magnesium in cobalt at 750 K by ML-r2SCAN → free energy of segregation to grain boundaries -0.51 eV
rutile IrO2(110)/tetragonal ThOS(001) by ML-r2SCAN+rVV10 (remark: this method failed a lab check) → work of separation 1.45 J/m²